Compound	Theory	Remark	Result
Fm-3m CaSe(100) on Immm RbO(013)	ML-r2SCAN+rVV10 with HSE06 band edges	-	hole barrier from CaSe into RbO -1.76 eV
orthorhombic Ag2SeO4 (001)/monoclinic Nb2O5 (100) heterojunction	ML-r2SCAN+rVV10 with HSE06 band edges	-	hole barrier from Ag2SeO4 into Nb2O5 0.94 eV
orthorhombic SrZnO2 (001)/monoclinic MgV2O6 (001) heterojunction	ML-r2SCAN+rVV10 with HSE06 band edges	-	hole barrier from SrZnO2 into MgV2O6 0.85 eV
cubic BaZrO3 (100)/rhombohedral LaCuO2 (01-12) heterojunction	ML-r2SCAN+rVV10 with HSE06 band edges	-	hole barrier from BaZrO3 into LaCuO2 -1.10 eV
cubic Rb2TeCl6 (110)/pyrochlore Lu2Sn2O7 (110) heterojunction	ML-r2SCAN+rVV10 with HSE06 band edges	-	hole barrier from Rb2TeCl6 into Lu2Sn2O7 0.25 eV
Pnma Sr3GeO(100) on F-43m ZnTe(110)	ML-r2SCAN+rVV10 with HSE06 band edges	-	hole barrier from Sr3GeO into ZnTe 1.15 eV
grossite CaAl4O7 (11-1)/cubic Bi2Sn2O7 (110) heterojunction	ML-r2SCAN+rVV10 with HSE06 band edges	-	hole barrier from CaAl4O7 into Bi2Sn2O7 -0.37 eV
Pm-3m K3OI(100) on Cmcm CaPtO3(110)	ML-r2SCAN+rVV10 with HSE06 band edges	-	hole barrier from K3OI into CaPtO3 -0.15 eV
A-type Nd2O3 (0001)/trigonal MgBe2N2 (0001) heterojunction	ML-r2SCAN+rVV10 with HSE06 band edges	4f levels left out	hole barrier from Nd2O3 into MgBe2N2 -1.97 eV
Pnma CaTiO3(001) on F-43m BN(110)	ML-r2SCAN+rVV10 with HSE06 band edges	-	hole barrier from CaTiO3 into BN -2.15 eV
trigonal Sm2O2Se (01-11)/hexagonal MoS2 (0001) heterojunction, coincidence cell 2	ML-r2SCAN+rVV10 with HSE06 band edges	4f levels left out	hole barrier from Sm2O2Se into MoS2 0.39 eV
Pnma BaBr2(101) on Pmc21 AlInN2(010) [wurtzite (10-10)]	ML-r2SCAN+rVV10 with HSE06 band edges	-	hole barrier from BaBr2 into AlInN2 -1.43 eV
β-FeSi2 (010)/cubic CdTe (110) heterojunction, coincidence cell 3	ML-r2SCAN+rVV10 with HSE06 band edges	-	hole barrier from FeSi2 into CdTe 0.63 eV
cubic ZnGa2O4 (110)/pyroxene-type BiGaO3 (100) heterojunction	ML-r2SCAN+rVV10 with HSE06 band edges	-	hole barrier from ZnGa2O4 into BiGaO3 -0.88 eV
R-3m BaSiF6(11-20) on Fd-3m Ge(100), fit 4	ML-r2SCAN+rVV10 with HSE06 band edges	-	hole barrier from BaSiF6 into Ge -6.24 eV
tetragonal CuGaSe2 (110)/cubic CdS (110) heterojunction	ML-r2SCAN+rVV10 with HSE06 band edges	-	hole barrier from CuGaSe2 into CdS 1.30 eV
rhombohedral BiAlO3 (11-20)/Sr2ZrO4 (110) [I4/mmm] heterojunction, coincidence cell 2	ML-r2SCAN+rVV10 with HSE06 band edges	-	hole barrier from BiAlO3 into Sr2ZrO4 0.01 eV
I41/a CaWO4(001) on I4/m XeIF7(001)	ML-r2SCAN+rVV10 with HSE06 band edges	-	hole barrier from CaWO4 into XeIF7 2.10 eV
orthorhombic KAuO2 (001)/monoclinic BaBiO3 (10-1) heterojunction	ML-r2SCAN+rVV10 with HSE06 band edges	-	hole barrier from KAuO2 into BaBiO3 -0.52 eV
hexagonal Mg3BN3 (10-10)/monoclinic LaTaO4 (100) heterojunction	ML-r2SCAN+rVV10 with HSE06 band edges	-	hole barrier from Mg3BN3 into LaTaO4 2.58 eV
trigonal Se (10-10)/α-Ge3N4 (10-10) heterojunction	ML-r2SCAN+rVV10 with HSE06 band edges	-	hole barrier from Se into Ge3N4 0.90 eV
orthorhombic Sc2Te3 (001)/rhombohedral Sr2NI (0001) heterojunction	ML-r2SCAN+rVV10 with HSE06 band edges	-	hole barrier from Sc2Te3 into Sr2NI 1.45 eV
P63mc AlN(0001)A on P63mc CdS(0001)A	ML-r2SCAN+rVV10 with HSE06 band edges	-	hole barrier from AlN into CdS -0.87 eV
hexagonal SrIn2P2 (0001)/cubic AlP (100) heterojunction	ML-r2SCAN+rVV10 with HSE06 band edges	-	hole barrier from SrIn2P2 into AlP 1.30 eV